# Estimates from a network trained on simulations for real and hypothetical materials

When amorphous Al56Hf44 oxynitride with 29% N is calculated with ML-r2SCAN+rVV10 (remark: a learned potential made the glass), the mean coordination of the cations is 5.09.